Rough figures, taken from calculations and perturbed at random

approximate HSE06 run on monoclinic HfO2 (P21/c), Ba_Hf-Nb_Hf pair (remark: the host may rearrange around Ba_Hf–Nb_Hf(+1); the host may rearrange around Ba_Hf(0)) finished: pair binding energy (Ba_Hf(0) + Nb_Hf(+1) → Ba_Hf–Nb_Hf(+1)) = 0.29 eV